Estimates from a network trained on simulations for known or invented materials (not first-principles results):

When the In₀.₅Al₀.₁₂₅Ga₀.₃₇₅Sb–In₀.₅Al₀.₅Sb heterointerface, pseudomorphic on GaAs(001) is calculated with ML-HSE06 + SOC (remark: this method failed a lab check), the ΔEc (second layer relative to the first layer) is 0.04 eV.